Al₀.₄₇Hf₀.₂Si₀.₂Zr₀.₁₃O₁.₅₄N₀.₁₅ glass was studied in ML-r2SCAN with HSE06's shift (remark: a learned potential made the glass; this method failed a lab check), where its estimated Tauc gap equals 4.87 eV.